Surrogate-model predictions

Task: estimate the ML-r2SCAN+rVV10 result for the ZrO2-terminated BaZrO3(001) (cubic perovskite type)/Ga(010) interface (remark: this method failed a lab check: a work of adhesion's change between two substrates).
Answer: work of separation (WoS) 0.8 J/m^2

Task: estimate the ML-r2SCAN+rVV10 result for the hexagonal Ti2InN(0001)/AlB2-type YbSi2(10-11) interface.
Answer: work of interfacial separation 3.5 J/m^2

Task: estimate the ML-r2SCAN+rVV10 result for Pm-3m YPt3(100) on P6/mmm ScB2(11-20).
Answer: work of interfacial separation 4.8 J/m^2

Q: What does ML-r2SCAN+rVV10 give for the cubic Nb3Pt(110)/cubic YPd3(111) interface?
A: The work of interfacial separation is 3.64 J/m^2.

Q: What does ML-r2SCAN+rVV10 give for the cubic Ti2C(100)/cubic ScPtSb(100) interface (remark: this method failed a lab check: work of separation)?
A: The work of interfacial separation is 2.55 J/m^2.

Q: What does ML-r2SCAN+rVV10 give for Fd-3m Si(111) on Cmcm La3TaO7(110)?
A: The work of interfacial separation is 1.77 J/m^2.

Q: What does ML-r2SCAN+rVV10 give for the orthorhombic FeP2(010)/β-TeO3(0001) interface?
A: The work of interfacial separation is 3.62 J/m^2.

Task: estimate the ML-r2SCAN+rVV10 result for the orthorhombic CaTi2O4(010)/cubic LaSe(100) interface.
Answer: work of interfacial separation 1.28 J/m^2

Task: estimate the ML-r2SCAN+rVV10 result for the orthorhombic ZrPtGe(001)/trigonal BiPO4(0001) interface (remark: this method failed a lab check: work of separation).
Answer: work of interfacial separation 1.5 J/m^2

Q: What does ML-r2SCAN+rVV10 give for the hexagonal Zr(10-11)/tetragonal Ta5Si3(110) interface?
A: The work of interfacial separation is 4.03 J/m^2.

Q: What does ML-r2SCAN+rVV10 give for the rhombohedral LiPb(01-12)/hexagonal Tc(10-10) interface?
A: The work of interfacial separation is 2.28 J/m^2.

Task: estimate the ML-r2SCAN+rVV10 result for the D03 Fe3Al(100)/hexagonal Hf3Al3C5(0001) interface.
Answer: work of interfacial separation 3.34 J/m^2

Q: What does ML-r2SCAN+rVV10 give for the cubic TiRu(111)/cubic LiBr(110) interface (remark: this method failed a lab check: work of separation)?
A: The work of interfacial separation is 0.95 J/m^2.

Q: What does ML-r2SCAN+rVV10 give for the rhombohedral SrNiF6(11-20)/trigonal Pd3P2S8(0001) interface?
A: The work of interfacial separation is 0.1 J/m^2.

Task: estimate the ML-r2SCAN+rVV10 result for the hexagonal La(0001)/hexagonal LaCu2(0001) interface.
Answer: work of interfacial separation 2.61 J/m^2

Task: estimate the ML-r2SCAN+rVV10 result for P63/mmc Ru(0001) on Pbcn BiVO4(010) (remark: this method failed a lab check: work of separation).
Answer: work of interfacial separation 1.36 J/m^2

Q: What does ML-r2SCAN+rVV10 give for the CrB-type NiB(010)/orthorhombic Ru4Si3(001) interface?
A: The work of interfacial separation is 3.42 J/m^2.

Task: estimate the ML-r2SCAN+rVV10 result for the PbO(001) (litharge type)/Ba(110) interface (remark: this method failed a lab check: a work of adhesion's change between two substrates).
Answer: work of separation (WoS) 0.45 J/m^2

Task: estimate the ML-r2SCAN+rVV10 result for P-3m1 TiSe2(0001) on Pm-3n Nb3Ge(100).
Answer: work of interfacial separation 2.07 J/m^2

Task: estimate the ML-r2SCAN+rVV10 result for the cubic MgAu(111)/C15 YPt2(100) interface.
Answer: work of interfacial separation 2.5 J/m^2

Q: What does ML-r2SCAN+rVV10 give for P4/mcc TaTe4(100) on F-43m ZnSe(110) (remark: this method failed a lab check: work of separation)?
A: The work of interfacial separation is 0.26 J/m^2.

Q: What does ML-r2SCAN+rVV10 give for the antifluorite Ir2P(110)/antifluorite Na2O(110) interface (remark: this method failed a lab check: work of separation)?
A: The work of interfacial separation is 1.68 J/m^2.

Task: estimate the ML-r2SCAN+rVV10 result for the tetragonal YSi2(101)/orthorhombic antiperovskite Ba3GeO(010) interface (remark: this method failed a lab check: work of separation).
Answer: work of interfacial separation 1.49 J/m^2

Task: estimate the ML-r2SCAN+rVV10 result for the L12 Ni3Si(111)/perovskite Ti3AlC(100) interface.
Answer: work of interfacial separation 3.76 J/m^2